a-SrO–GeO₂ (65 mol% SrO, 35 mol% GeO₂) / an ML model of a learned potential / mass density: 4.27 g/cc
SnO₂ (101) with a Cu (111) overlayer / ML-r²SCAN+rVV10 (remark: this method failed a lab check) / work of separation W_sep: 1.75 J/m²
interface between crystalline In₃Pt and Al₂O₃ / ML-r²SCAN (remark: a learned potential made the glass; this method failed a lab check) / WF_eff: 4.14 eV
samarium borate (SmBO₃) [Pnma], neutral V_O, O-rich / ML-r²SCAN / defect formation enthalpy ΔHf: 6.38 eV